Output of a DFT surrogate for real and hypothetical materials (not first-principles results)

With ML-r2SCAN meta-GGA, we obtain for SrLaPd2 (space group P4/mmm) a mean imaginary part of the interband dielectric function from 800 to 2500 nm of 13.6.
With ML-r2SCAN meta-GGA, we obtain for LaWMoSi2N (space group Pmmm) a mean imaginary part of the interband dielectric function from 800 to 2500 nm of 26.7.
Calculations on BaCa2Zn3 (space group Cmcm) with ML-r2SCAN meta-GGA yield a mean imaginary part of the interband dielectric function from 800 to 2500 nm of 36.4.
Calculations on TiCrB2 (space group Amm2) with ML-r2SCAN meta-GGA yield a mean imaginary part of the interband dielectric function from 800 to 2500 nm of 44.5.
With ML-r2SCAN meta-GGA, we obtain for Pt5Co4Al (space group P4/mmm) a mean imaginary part of the interband dielectric function from 800 to 2500 nm of 36.7.
With ML-r2SCAN meta-GGA, we obtain for Y3PtAl3Ge2 (space group P-62m) a mean imaginary part of the interband dielectric function from 800 to 2500 nm of 16.0.
With ML-r2SCAN+U, we obtain for CaPrCdO4 (space group I4mm) a mean imaginary part of the interband dielectric function from 800 to 2500 nm of 5.7.
With ML-r2SCAN+rVV10, we obtain for LiIn2SnN4 (space group P2/m) a mean imaginary part of the interband dielectric function from 800 to 2500 nm of 5.2.
Calculations on La3PdGa2 (space group P4/mmm) with ML-r2SCAN meta-GGA yield a mean imaginary part of the interband dielectric function from 800 to 2500 nm of 40.0.
Calculations on Sc2CuTi (space group Fm-3m) with ML-r2SCAN meta-GGA yield a mean imaginary part of the interband dielectric function from 800 to 2500 nm of 33.4.
With ML-r2SCAN+rVV10, we obtain for MgIn3P2 (space group I4_1/amd) a mean imaginary part of the interband dielectric function from 800 to 2500 nm of 20.9.
Calculations on SrZn3Ge2 (space group Amm2) with ML-r2SCAN meta-GGA yield a mean imaginary part of the interband dielectric function from 800 to 2500 nm of 17.9.